Properties predicted by machine learning for real and hypothetical materials (not calculations).

When Ta4Ti2Te5Se6 (I4/mmm) is calculated with ML-DFT (r2SCAN), the plasma frequency ω<sub>p</sub> is 2.3 eV. We ran ML-DFT (r2SCAN) on V<sub>2</sub>FeIr (Ama2, No. 40) and found that its plasma frequency ω<sub>p</sub> is 2.6 eV. We ran ML-DFT (r2SCAN) on ScAlInFeCoW<sub>9</sub> (R3m, No. 160) and found that its plasma frequency ω<sub>p</sub> is 2.7 eV. When HfTa<sub>3</sub>C<sub>4</sub> (R-3m, No. 166) is calculated with ML-DFT (r2SCAN), the plasma frequency ω<sub>p</sub> is 6.5 eV.